Surrogate-model predictions (not calculations):

With ML-r²SCAN+rVV10, we obtain for Sc2Y2C3 in I213, #199 a bulk modulus of 96 GPa.
With ML-DFT-r2SCAN, we obtain for Nb2C3Ru in P63/mmc a bulk modulus of 327 GPa.